These calculated values have been blurred a little, so none is exact

When a single O interstitial with one S atom in place of a host O atom as its nearest neighbour in monoclinic HfO2 is calculated with approximate HSE06 (remark: S_O–O_i(+6) has rearranged away from the named sites; S_O–O_i(+6) may not be converged; S_O–O_i(+4) has rearranged away from the named sites), the +6/+4 level, VBM-referenced is 0.78 eV.

When Zn_Al with a neighbouring V_Al carrying total charge -4 in AlN [P63mc] (wurtzite) is calculated with approximate r2SCAN (remark: The guest and the vacancy have formal charges of one sign, so they may repel, and be kept together only by the definition), the migration energy (within the (0 0 1) plane) is 2.46 eV.